Machine-learning estimates, not calculations

1. hexagonal close-packed Os(0001)/tetragonal KAgO(101) junction: ML-estimated r2SCAN+rVV10 (remark: this method failed a lab check: work of separation) work of interfacial separation 1.62 J/m^2
2. cubic Ir(111)/rhombohedral KLaS$_{2}$(10$\bar{1}$4) junction: ML-estimated r2SCAN+rVV10 (remark: this method failed a lab check: work of separation) work of interfacial separation 1.45 J/m^2